These calculated values have been blurred a little, so none is exact

[approximate HSE06] HfO2 [Pca21], empty O lattice site with a vacant O site as its nearest neighbour: position of the +1/0 level above the VBM = 3.57 eV